Calculated results with some random noise added

With approximate HSE06, we obtain for a complex of an Al_Ge substitution and C substituting for Ge in diamond-cubic Ge (space group Fd-3m) a charge-neutral pair binding energy of 0.51 eV. With approximate HSE06, we obtain for a nearest-neighbor pair of Nb substituting for Hf and F substituting for O in monoclinic HfO2 (space group P21/c) a binding energy (positive if they attract) (F_O(+1) + Nb_Hf(-1) → F_O–Nb_Hf(0)) of 0.84 eV. Calculations on a complex of a missing Cu atom and the Cu vacancy in cuprite Cu2O with approximate HSE06 yield a binding energy with the Fermi level at the conduction band's bottom of -0.28 eV. With approximate HSE06, we obtain for Hf on Ge's site next to a vacancy of Ge in alpha-quartz GeO2 (space group P3121) (remark: the host may rearrange around Hf_Ge–v_Ge(+1); v_Ge can rearrange into a lower defect) a binding energy associated with Hf_Ge(+1) + v_Ge(0) → Hf_Ge–v_Ge(+1) of 2.12 eV.